Estimates, from a fitted model

Columns: ML-estimated bulk modulus B [GPa]; ML-estimated shear modulus [gigapascals]; ML-estimated enthalpy of formation from the elements [eV/atom]
Rb₈SnHg₂O₈, 33 13.1 -1.42
MoOBr₂, 27 17.0 -1.19
Cs₆Hf₃I₂₂W, 11 6.2 -1.25
MnBiSeO, 55 25.3 -1.00
Co₄Si₂O₇(OH)₂, 100 45.7 -1.91
Sr₄ZrN₄, 78 34.4 -1.12
K₃Co₃P₄H₂O₁₇ [Pnna, #52], 60 34.6 -2.12
Zr₃N₂, 190 106 -1.63
ZnCr₂C, 170 92 -0.12
Zn₀.₈₂Mn₀.₁₈Se, 61 24.7 -0.86
Ba₂NiTeS₆ [R3̄m, #166], 39 19.9 -1.15
VB₁₂, 230 199 -0.17
CsO₃, 16 6.2 -0.68
PtH, 210 51 0.09
RbY₂AgW₂S₁₀, 33 17.4 -1.22
SiV₂Sb, 120 62 -0.38
Cu₂MgSeO₆, 62 32.4 -1.33
Sn(V₃S₄)₂, 90 49.4 -1.06
SrCo₄O₇, 130 50 -1.58
Bi₂Pb₃Se₉, 44 16.4 -0.33
Na(OsSb3)4, 110 49.3 -0.14
Ir5C4, 300 111 0.19
Ga₀.₉Al₀.₁P, 90 53 -0.54
Na₄CeSe₁₂, 24 11.6 -0.82
Sc0.5Zr0.36F3.64, 54 34.9 -3.80
DyScAl₆C₆, 160 126 -0.51
Yb₀.₉₄Nd₀.₀₆, 18 10.6 -0.04
Co2W3N [P4132], 360 126 -0.12
Cu₃Si₂O₇, 90 54 -1.97
CoCrFeIn [Im3̄m, #229], 140 56 0.07
YOs₄C₁₂, 250 113 0.08
Al₀.₃Ga₀.₇PO₄ [C222₁, #20], 25 25.3 -2.63